{"compound": "BaNbO4", "space_group": "#88", "method": "ML-r2SCAN+U shifted to the HSE06 gap", "long-wavelength index of refraction": 1.87}
{"compound": "CsUOTe2", "space_group": "#11", "method": "ML-r2SCAN+rVV10 shifted to the HSE06 gap", "long-wavelength index of refraction": 2.46}
{"compound": "Rb2BrN6", "space_group": "#15", "method": "ML-r2SCAN shifted to the HSE06 gap", "long-wavelength index of refraction": 1.74}
{"compound": "TlUO3Br", "space_group": "#11", "method": "ML-r2SCAN+rVV10 shifted to the HSE06 gap", "long-wavelength index of refraction": 2.10}
{"compound": "Cs2Te3TiO12", "space_group": "#12", "method": "ML-r2SCAN+U shifted to the HSE06 gap", "long-wavelength index of refraction": 1.93}
{"compound": "CuTiRuO6", "space_group": "P-1", "method": "ML-r2SCAN shifted to the HSE06 gap", "long-wavelength index of refraction": 3.24}
{"compound": "PbPtO3", "space_group": "#9", "method": "ML-r2SCAN shifted to the HSE06 gap", "long-wavelength index of refraction": 2.83}
{"compound": "Ba2MgB2S6", "space_group": "#12", "method": "ML-r2SCAN shifted to the HSE06 gap", "long-wavelength index of refraction": 2.20}